Estimated by a model fitted to DFT

At the estimated HSE06 level, Li on the Zr site adjacent to W on the Zr site in monoclinic ZrO₂ [P2₁/c, monoclinic] shows a binding energy (positive if they attract) (Fermi level at the conduction band's bottom) of -0.25 eV.
At the ML-predicted HSE06 level, Nb on Hf's site next to interstitial Li in monoclinic HfO2 [P21/c] shows a binding energy (positive if they attract) (Nb_Hf(-1) + Li_i(-1) → Nb_Hf–Li_i(-2)) of 0.12 eV.
At the ML-estimated HSE06 level, Sn on the Al site adjacent to interstitial O in α-Al₂O₃ shows a binding energy (positive if they attract) (Sn_Al(+1) + O_i(+1) → Sn_Al–O_i(+2)) of -0.35 eV.
According to estimated HSE06, La on the Ga site adjacent to a vacant Ga site in GaAs has a binding energy (positive if they attract) (La_Ga(0) + v_Ga(-3) → La_Ga–v_Ga(-3)) of 0.46 eV.
According to ML-HSE06, Ca on the Al site adjacent to Cl on the N site in AlN has a binding energy (positive if they attract) (between neutral defects) of 4.72 eV.
At the estimated HSE06 level, Mn on the In site adjacent to W on the In site in monoclinic InGaZnO₄ [P2/m, monoclinic] (an ordered alloy) shows a binding energy (positive if they attract) (Mn_In(0) + W_In(+3) → Mn_In–W_In(+3)) of 0.24 eV.
At the ML-estimated HSE06 level, Sc on La's site next to Si on O's site in hexagonal La2O3 [P-3m1] shows a binding energy (positive if they attract) (Sc_La(0) + Si_O(+4) → Sc_La–Si_O(+4)) of 1.32 eV.
At the surrogate HSE06 level, As on the N site adjacent to Sr on the Ga site in GaN shows a binding energy (positive if they attract) (As_N(0) + Sr_Ga(0) → As_N–Sr_Ga(0)) of 0.32 eV.
At the ML-HSE06 level, K on the B site adjacent to W on the B site in cubic BN [F-43m, cubic] shows a binding energy (positive if they attract) (between neutral defects) of 5.66 eV.
According to surrogate HSE06, Sr on the In site adjacent to interstitial Ni in InP has a binding energy (positive if they attract) (Sr_In(-1) + Ni_i(+1) → Sr_In–Ni_i(0)) of 0.59 eV.